As13Sb4Se83 glass by ML-HSE06 hybrid DFT (remark: a learned potential made the glass) → predicted gap without tail states 2.02 eV
interface of In0.5Ga0.5P with AlAs0.625P0.375 on a (001) GaAs substrate by ML-HSE06 + SOC (remark: this method failed a lab check) → hole barrier from the first layer into the second 0.21 eV